{"formula": "YScPa2O8", "sg": "P-42m", "xc": "ML-HSE06, on the structure from r2SCAN", "electronic contribution to the relative permittivity at the HSE06 level": 4.79}
{"formula": "Cs2Se3S", "sg": "R-3m", "xc": "ML-r2SCAN and r2SCAN+rVV10", "optical permittivity ε_opt": 4.32}